# A fitted model's guesses for known or invented materials

Crystal & Space group & Method & Static dielectric constant \\
\hline
tetragonal Ca$_{2}$MgTeO$_{6}$ & I$\bar{4}$c2 & ML-r²SCANh & 14 \\
orthorhombic Mg$_{2}$Si$_{5}$O$_{12}$ & C222 & ML-r²SCAN and HSE06 & 4.3 \\
monoclinic MgAl$_{4}$As$_{4}$Te & P2$_{1}$ & ML-r²SCAN and r²SCAN+rVV10 & 10 \\
tetragonal Sr$_{2}$VO$_{4}$F & I4$_{1}$/amd & ML-r2SCAN meta-GGA & 9 \\